| Formula | Space group | Method | Estimated band gap [eV] |
|---|---|---|---|
| MnCr<sub>2</sub>HfO<sub>8</sub> | Cmmm | ML-hybrid DFT (HSE06) | 0.00 |
| Ba<sub>3</sub>MgGeN<sub>4</sub> | Pnna | ML-hybrid DFT (HSE06) | 2.40 |
| Cs2NaTlSb2 | Ibam | ML-G0W0 with spin-orbit coupling | 0.95 |
| Cu3NiS4 | Pnma | ML-hybrid DFT (HSE06) | 0.00 |
| ZnIn<sub>2</sub>SnO<sub>6</sub> | Pcca | ML-hybrid DFT (HSE06) | 2.60 |
| Fe<sub>4</sub>Se<sub>3</sub>S<sub>3</sub>O<sub>24</sub> | P-1 | ML-hybrid DFT (HSE06) | 3.68 |
| AuSbMn | Pc | ML-hybrid DFT (HSE06) | 0.00 |
| Rb<sub>2</sub>Ge<sub>2</sub>O<sub>5</sub> | P2<sub>1</sub>/c | ML-hybrid DFT (HSE06) | 4.95 |
| BaMg<sub>3</sub>(CO<sub>3</sub>)<sub>4</sub> | R-3 | an ML model of an optimally tuned hybrid | 9.09 |
| K2Tl4Ge3Pb3O12 | P1 | ML-hybrid DFT (HSE06) | 3.17 |
| Ca<sub>3</sub>GeO<sub>5</sub> | P-1 | ML-hybrid DFT (HSE06) | 4.68 |
| CrFeSiGeO<sub>7</sub> | P4/mnc | ML-hybrid DFT (HSE06) | 3.39 |
| Ba<sub>24</sub>Os<sub>3</sub>Ti<sub>20</sub>O<sub>69</sub>(CO<sub>3</sub>) | P3m1 | ML-hybrid DFT (HSE06) | 1.59 |
| K<sub>3</sub>Bi<sub>3</sub>SnS<sub>8</sub> | R-3m | ML-hybrid DFT (HSE06) | 2.03 |
| GaAl2Te3 | Ibca | ML-G0W0 with spin-orbit coupling | 2.03 |
| Al<sub>2</sub>GeS<sub>2</sub>O<sub>2</sub> | I-4m2 | ML-hybrid DFT (HSE06) | 2.24 |